| Formula | Symmetry | Theory | Effective mass of electrons [m_0] |
|---|---|---|---|
| C5H7ClNO4PNi | No. 14 | ML-r2SCAN+rVV10 | 18.3 |
| ZnGa2TiO6 | No. 146 | ML-r2SCAN meta-GGA | 3.0 |
| C18H17BrO2S | No. 2 | ML-r2SCAN+rVV10 | 7.1 |
| Se11H19AsO | P21 | ML-r2SCAN+rVV10 | 1.39 |
| C8I6As2O4 | No. 20 | ML-r2SCAN+rVV10 | 2.29 |
| RbMg2(TeO3)2(OH)·H2O | No. 2 | ML-r2SCAN+rVV10 | 1.90 |
| C15H12BF4N3O | No. 2 | ML-r2SCAN+rVV10 | 5.3 |
| La2SeOF2 | No. 6 | ML-r2SCAN+U | 1.90 |